Surrogate-model predictions

HfO2 in Pca21, magnesium-oxygen pair (Mg_Hf–O_i) | ML-HSE06 | association energy (positive means attraction) for neutral pair from neutral constituents 1.59 eV